CeAgKTe3 in P21/m, #11 by ML-r2SCAN+rVV10 => κ_L (avg., isotopically pure, 300 K, r2SCAN-BTE) 0.95 W/(m K)
YIF8 in P1, (-111) surface by ML-r2SCAN+rVV10 => surface energy 0.33 J/m^2
Ba2RaMg2Cd4As3P3 in P3m1 by ML-r2SCAN+rVV10 => CBM effective mass 0.181 m0
Sr3GeO5 in Pcca, #54 by ML-r2SCAN meta-GGA => formation energy per atom -2.79 eV atom⁻¹